Machine-learning estimates for known or invented materials:

ML-r2SCAN+rVV10 gives C₁₃H₁₂Cl₂N₂OBi (space group P1̄, No. 2) a predicted VBM–CBM gap of 2.61 eV.
ML-DFT-r2SCAN predicts that CsPa(AsO₄)₂ (space group P3̄m1, No. 164) has an effective mass of electrons of 7.6 m0.
ML-r2SCAN+rVV10 with HSE06 band edges predicts that monolayer PdSe2 on TaS2 (remark: this method failed a lab check) has a φBn of 1.82 eV.
ML-r2SCAN with HSE06 band edges predicts that Si on Ga's site in Sr3Ga2S6 (space group C2/c) (remark: further charges may be stable) has a (+1/0) charge transition level above the VBM of 2.77 eV.
ML-DFT-r2SCAN gives the (102) surface of PdPb2ZnS4 (space group I-42m) a surface energy σ of 0.32 J/m².
ML-DFT-r2SCAN predicts that Ba24NbMo7O48 (space group P1) has a shear modulus G of 35.5 GPa.
ML-HSE06+SOC gives the In₀.₃₇₅Ga₀.₆₂₅As₀.₈₇₅Sb₀.₁₂₅/InAlAs (In fraction 0.5) interface grown on AlP₀.₃₇₅Sb₀.₆₂₅(110) (remark: this method failed a lab check) a conduction-band offset (second layer minus the first layer) of 0.47 eV.
ML-DFT-HSE06 gives RbGd₂F₇ (space group Cmmm, No. 65) a predicted VBM–CBM gap of 8.75 eV.
ML-TASK predicts that Cd₄ZnGe₂Te₇ (space group Cm, No. 8) has a predicted VBM–CBM gap of 1.62 eV.
ML-DFT-r2SCAN gives ScTi₃N₄ (space group Cmmm, No. 65) a formation enthalpy of -2.00 eV per atom.
ML-DFT-HSE06 predicts that N vacancy in C3H3BrN2 (space group P21/c) (remark: further charges may be stable) has a (0/-1) charge transition level above the VBM of 3.15 eV.
ML-DFT-r2SCAN gives the Se impurity in Pd at T = 900 K a free energy of grain boundary segregation of -0.68 eV.
ML-DFT-HSE06 gives Y6Zr3S2O13 (space group Amm2) a predicted VBM–CBM gap of 3.20 eV.
ML-DFT-r2SCAN gives PaCoPb (space group F4̄3m, No. 216) a predicted VBM–CBM gap of 0.44 eV.
ML-vdW-DF3-opt2 predicts that Ge₂Ga₂Te₂Se₃ (space group P3m1, No. 156) has a formation enthalpy of -0.29 eV per atom.
ML-DFT-r2SCAN gives Cr₂O (space group Cmcm, No. 63) a predicted VBM–CBM gap of 0.00 eV.